Task: estimate the ML-r2SCANh result for Be2O(CN2) [P-4m2, No. 115].
Answer: electronic dielectric constant 3.49

Task: estimate the ML-HSE06 result for LiYTi2O6 [Pmc2_1, No. 26].
Answer: electronic dielectric constant 4.69